Estimates, from a fitted model

Bear in mind that Gd₂As₃C₂ has an ML-estimated shear modulus G of 24.9 gigapascals.
"HfPd₀.₀₄₆₈Tl₀.₈₈₈₃ (space group Fm-3m, cubic)","ML-estimated shear modulus G","49.6 gigapascals"